Properties predicted by machine learning for known or invented materials (not first-principles results).

We ran ML-r²SCAN on Lu on InAlP2(110) and found that its interfacial energy is -2.8 J m-2.
We ran ML-r²SCAN on MgRh on β-Ga2O3(100) and found that its interfacial energy is -1.4 J m-2.
We ran ML-r²SCAN on MgEr on ZnSe(001) and found that its interfacial energy is -1.9 J m-2.
When the RhTe/4H-SiC(0001) metal-semiconductor junction is calculated with ML-r²SCAN, the interfacial energy is 0.8 J m-2.
When HfN on Si(110), with segregated Mg is calculated with ML-r²SCAN, the interfacial energy is 1.2 J m-2.
When V3Ir on AlN(0001) is calculated with ML-r²SCAN, the interfacial energy is 2.8 J m-2.
We ran ML-r²SCAN on the Nb4N5/c-BN(110) metal-semiconductor junction and found that its interfacial energy is 3.8 J m-2.
We ran ML-r²SCAN on the Pd2Ga/BeTe(001) metal-semiconductor junction and found that its interfacial energy is 0.9 J m-2.